Machine-learning estimates, not calculations

In(101) on LiTaO3(10−10) (lithium niobate structure) by ML-predicted r2SCAN+rVV10 (remark: this method failed a lab check: a work of adhesion's change between two substrates) => work of interfacial separation per unit area 0.44 J/m²
TaC (100) [Fm-3m]/CaMoO$_4$ (112) [I4$_1$/a] junction by ML-predicted r2SCAN+rVV10 (remark: this method failed a lab check: work of separation) => interface separation energy 1.11 J/m²
Ca$_3$WO$_6$ (10-1) [P2$_1$/c]/Mg$_2$GeO$_4$ (110) [Fd-3m] junction by ML-predicted r2SCAN+rVV10 => interface separation energy 2.95 J/m²
AcH$_2$ (111) [Fm-3m]/Li (100) [Im-3m] junction by ML-predicted r2SCAN+rVV10 => interface separation energy 0.95 J/m²
CuAl$_2$ (101) [I4/mcm]/TiIr$_3$ (111) [Pm-3m] junction by ML-predicted r2SCAN+rVV10 => interface separation energy 4.36 J/m²
Pnnm NiSb2(010) on P2/c ScNbO4(110) by ML-predicted r2SCAN+rVV10 (remark: this method failed a lab check: work of separation) => interface separation energy 0.47 J/m²
CoSn$_2$ (110) [I4/mcm]/CaAg (111) [Cmcm] junction by ML-predicted r2SCAN+rVV10 => interface separation energy 1.95 J/m²
MoSi$_2$ (101) [I4/mmm]/Y$_2$GeO$_5$ (20-1) [C2/c] junction by ML-predicted r2SCAN+rVV10 (remark: this method failed a lab check: work of separation) => interface separation energy 1.36 J/m²
F-43m BeTe(100) on C2/m Al2O3(100) by ML-predicted r2SCAN+rVV10 => interface separation energy 0.91 J/m²
NdZn (100) [Pm-3m]/Ag$_4$SiO$_4$ (101) [P4$_2$/n] junction by ML-predicted r2SCAN+rVV10 (remark: this method failed a lab check: work of separation) => interface separation energy 3.4 J/m²
NbRu (101) [P4/mmm]/RuO$_2$ (100) [P4$_2$/mnm] junction by ML-predicted r2SCAN+rVV10 => interface separation energy 4.74 J/m²
P63/mmc Tb(0001) on R-3c Cr2O3(0001) by ML-predicted r2SCAN+rVV10 (remark: this method failed a lab check: work of separation) => interface separation energy 3.42 J/m²
CaGeN$_2$ (001) [I-42d]/AgCl (100) [Fm-3m] junction by ML-predicted r2SCAN+rVV10 => interface separation energy 1.09 J/m²
HfC (100) [Fm-3m]/SrF$_2$ (110) [Fm-3m] junction by ML-predicted r2SCAN+rVV10 (remark: this method failed a lab check: work of separation) => interface separation energy 0.66 J/m²
Fe$_4$N (110) [Pm-3m]/NdCd (100) [Pm-3m] junction by ML-predicted r2SCAN+rVV10 => interface separation energy 3.36 J/m²
Zr$_2$Se (100) [Pnnm]/InSe (0001) [R3m] junction by ML-predicted r2SCAN+rVV10 (remark: this method failed a lab check: work of separation) => interface separation energy 0.82 J/m²
P63/mmc Ru(0001) on Pm-3m Ca3SnO(110) by ML-predicted r2SCAN+rVV10 (remark: this method failed a lab check: work of separation) => interface separation energy 1.71 J/m²
MnSb (10-10) [P6$_3$/mmc]/Co$_2$FeAl (110) [Fm-3m] junction by ML-predicted r2SCAN+rVV10 => interface separation energy 2.86 J/m²
WB (112) (α-MoB type)/Ta (110) interface by ML-predicted r2SCAN+rVV10 (remark: this method has passed no lab check, and failed one on pairs that react) => work of interfacial separation per unit area 5.23 J/m²
I4/mmm Hf3Te2(001) on F-43m InSb(110) by ML-predicted r2SCAN+rVV10 (remark: this method failed a lab check: work of separation) => interface separation energy 0.25 J/m²
Ru (0001) [P6$_3$/mmc]/Ni$_3$C (11-23) [R-3c] junction by ML-predicted r2SCAN+rVV10 => interface separation energy 4.76 J/m²
YSi (010) [Cmcm]/ZnS (0001)B [P6$_3$mc] junction by ML-predicted r2SCAN+rVV10 (remark: this method failed a lab check: work of separation) => interface separation energy 1.54 J/m²
Fd-3m ZnFe2O4(100) on P212121 As2O5(100) by ML-predicted r2SCAN+rVV10 => interface separation energy 1.68 J/m²
Fm-3m LaH2(111) on F-43m InP(111)A by ML-predicted r2SCAN+rVV10 (remark: this method failed a lab check: work of separation) => interface separation energy 1.6 J/m²
TiSi (001) [Pnma]/Zr$_2$Se (110) [Pnnm] junction by ML-predicted r2SCAN+rVV10 => interface separation energy 3.3 J/m²
La(111) on In2O3(0001) (corundum structure) by ML-predicted r2SCAN+rVV10 (remark: this method failed a lab check: a work of adhesion's change between two substrates) => work of interfacial separation per unit area 3.14 J/m²
Al (111) [Fm-3m]/B$_6$O (0001) [R-3m] junction by ML-predicted r2SCAN+rVV10 (remark: this method failed a lab check: work of separation) => interface separation energy 2.73 J/m²
BaMoO$_3$ (100) [Pm-3m]/Pd (111) [Fm-3m] junction by ML-predicted r2SCAN+rVV10 => interface separation energy 2.24 J/m²
F-43m GaSb(110) on I41/amd TiO2(101) by ML-predicted r2SCAN+rVV10 => interface separation energy 0.28 J/m²
Sb$_2$Se$_3$ (100) [Pnma]/MnO$_2$ (110) [P4$_2$/mnm] junction by ML-predicted r2SCAN+rVV10 => interface separation energy 0.64 J/m²
ZnRh$_2$O$_4$ (111) [Fd-3m]/Ba$_4$Ta$_2$O$_9$ (0001) [P6$_3$/m] junction by ML-predicted r2SCAN+rVV10 => interface separation energy 1.73 J/m²
Fm-3m BaF2(110) on I-42d CuGaSe2(110) by ML-predicted r2SCAN+rVV10 => interface separation energy 0.41 J/m²